# Approximate values from a learned model for possibly hypothetical materials (not first-principles results)

Q: What does ML-r²SCAN+rVV10 with HSE06 band edges give for the Tl(0001)–MoSSe monolayer (S side down) interface (remark: this method failed a lab check)?
A: The electron injection barrier is 0.17 eV.